Estimates, from a fitted model

For each compound: ML-estimated formation enthalpy [eV/atom]; ML-estimated thermal conductivity [W/(m K)]; ML-estimated coefficient of linear thermal expansion [10⁻⁶/K]; ML-estimated Debye temperature θ_D [K]
Cs4SrAl2Se4S2 | -1.60 0.467 24 155
MgFe₂ intermetallic | 0.02 21.2 13 409
Fe₃Si₂I₃O₇ | -1.85 2.76 11 276
Ni₂TeW₂O₁₀ | -1.74 2.03 10 357
silver cerium oxide (Ag₂CeO₃) | -1.86 1.82 11 247
BaFe₂CS₅ | -0.88 1.20 16 259
B₂Cl₃ | -0.83 2.68 35 175
silver selenide (Ag₃Se₄) | -0.06 2.66 17 159
manganese vanadium palladium oxide (Mn₃V₂PdO₉) | -2.09 2.82 9 407
terbium samarium sulfide (TbSmS₃) (Pnma, orthorhombic) | -2.34 1.31 12 288
Ni₃Pb intermetallic (Pm3̄m, cubic) | 0.00 11.2 14 298
Sr3BN3 | -1.04 3.37 14 295
NaAlCu₂CO₅ | -1.83 1.78 13 389
manganese diphosphide | -0.46 13.6 9 709
KTeO₂ | -1.48 2.31 25 251
KH₂BrO₃ | -0.77 0.90 45 237
S₃Ta₂ | -1.17 4.79 10 306
Na₂Ca intermetallic | -0.01 81 48 180
NaH3F4 | -2.04 2.72 32 306
Ga4Ge2H6Te3O22 | -1.58 2.79 11 470
Ge₇Li₃ (Im3̄m, cubic) | -0.13 18.2 19 310
RbHCl2 | -1.54 1.08 40 179
Ni₅In₂ intermetallic (Pnma, orthorhombic) | -0.15 14.9 14 307
Pbcn TiGeO4 | -2.59 6.0 7.4 718
niobium cobalt germanide (NbCo₂Ge) | -0.39 15.8 10 354
zirconium cobalt oxide (Zr₃CoO) | -1.36 10.3 9 350
AlBrO | -2.54 5.6 17 321
Cd2Sn | -0.01 37.8 22 176
cadmium arsenide (Cd₆As₅) | -0.12 1.27 13 192
Sr6Mg3Si6Ag2O22 | -3.08 1.59 9 454
Rb3SmCl6 | -2.41 0.82 31 160
Bi(GaO₂)₃ | -1.93 2.99 9 398